# Estimates from a network trained on simulations for possibly hypothetical materials

* In32CN31 (P-43m, no. 215), (211) slab: ML-r2SCAN+rVV10 surface energy σ 1.75 J/m^2
* Y3Ta deposited on a-ZrO2: ML-r2SCAN (remark: a learned potential made the glass; this method failed a lab check) effective work function 3.57 eV